Estimates for ideal, clean interfaces

estimated r2SCAN+rVV10 gives orthorhombic BaCu2Se2(100) covered by hexagonal Nb2GaC(0001) (remark: this method failed a lab check: work of separation) an interfacial work of separation of 3.2 J/m².
estimated r2SCAN+rVV10 predicts that hexagonal TiSe(10-10) covered by orthorhombic Fe3C(010) has an interfacial work of separation of 2.4 J/m².
estimated r2SCAN+rVV10 predicts that cubic Ir(111) covered by cubic La(100) has an interfacial work of separation of 4.3 J/m².
estimated r2SCAN+rVV10 predicts that cubic Pd3Sn(111) covered by rhombohedral PtCoO2(0001) has an interfacial work of separation of 4.7 J/m².
estimated r2SCAN+rVV10 gives cubic TaN(100) covered by tetragonal MnGa(001) an interfacial work of separation of 3 J/m².
estimated r2SCAN+rVV10 predicts that orthorhombic CaCl2(010) covered by cubic TiRu(110) (remark: this method failed a lab check: work of separation) has an interfacial work of separation of 0.9 J/m².
estimated r2SCAN+rVV10 predicts that the Pd(001)/InTaO4(010) (wolframite type) interface (remark: this method failed a lab check: a work of adhesion's change between two substrates) has an interfacial work of separation of 1.5 J/m².
estimated r2SCAN+rVV10 gives tetragonal CuInS2(110) covered by cubic ThO2(110) an interfacial work of separation of 1.2 J/m².